# Approximate values from a learned model for known or invented materials (not simulated directly)

1. Sc2As3N7 (space group P-421m): ML-DFT-r2SCAN largest squared electromechanical coupling coefficient for thickness vibration 0.4 %